Surrogate-model predictions

4H-SiC, Hf replacing a C atom next to Sc on the Si site by ML-predicted HSE06 (remark: shallow levels aren't counted) -> 0/-1 level, VBM-referenced 2.18 eV
α-Al2O3 (R-3c), nearest-neighbor pair of the oxygen vacancy and an As_Al substitution by surrogate HSE06 (remark: shallow levels aren't counted) -> thermodynamic charge transition level (+4/+2) from the valence band 1.86 eV
hexagonal GaN, single Sc atom replacing Ga and the Cu_i defect side by side by ML-HSE06 -> binding energy of the pair in charge state -1 0.45 eV
monoclinic HfO2, Sn-on-Hf substitution with substitutional Cd on the Hf site as its nearest neighbour by surrogate HSE06 -> binding energy (positive if they attract) (Cd_Hf(+1) + Sn_Hf(0) → Cd_Hf–Sn_Hf(+1)) 0.2 eV